A fitted model's guesses for known or invented materials (not simulated directly)

Al8GaIr4La2Rh (No. 14) / ML-r2SCAN meta-GGA / daylight through a 10 nm film: 30.6 %
Pd3Y4 (No. 174) / ML-r2SCAN meta-GGA / daylight through a 10 nm film: 36.5 %
Hf4Co12Pt3RhAu (P21) / ML-r2SCAN meta-GGA / daylight through a 10 nm film: 17.7 %
AuPdSc (No. 74) / ML-r2SCAN meta-GGA / daylight through a 10 nm film: 27.0 %
Mn2TiTe4 (C2/m) / ML-r2SCAN meta-GGA / daylight through a 10 nm film: 40.0 %
Sc3Se2Y (No. 12) / ML-r2SCAN+rVV10 / daylight through a 10 nm film: 40.8 %
Al6NP2S3 (No. 12) / ML-r2SCAN meta-GGA / daylight through a 10 nm film: 77.2 %
Y3IrAl3Sn2 (P-62m) / ML-r2SCAN meta-GGA / daylight through a 10 nm film: 22.7 %
Sr4Ni4Ag2IrAu2 (C2/m) / ML-r2SCAN meta-GGA / daylight through a 10 nm film: 29.7 %
Mg2Rh3Ga2 (C2/m) / ML-r2SCAN meta-GGA / daylight through a 10 nm film: 30.4 %
C2NiSi (Amm2) / ML-r2SCAN meta-GGA / daylight through a 10 nm film: 34.3 %
C2Mo4PSb (No. 187) / ML-r2SCAN meta-GGA / daylight through a 10 nm film: 21.0 %
Sr4Al10CrGa (P3m1) / ML-r2SCAN meta-GGA / daylight through a 10 nm film: 19.4 %
Au9Ba2Ca4Ge15 (No. 107) / ML-r2SCAN meta-GGA / daylight through a 10 nm film: 24.3 %
Al2Ir4RbSb3Ti2 (No. 12) / ML-r2SCAN meta-GGA / daylight through a 10 nm film: 29.2 %
Ag2F4Tl (No. 141) / ML-r2SCAN meta-GGA / daylight through a 10 nm film: 96 %